LiTiHF6 (P1) by ML-r2SCAN meta-GGA => hole mass 14.1 m_e
C9H14N2O2S (P-1) by ML-r2SCAN+rVV10 => hole mass 9.0 m_e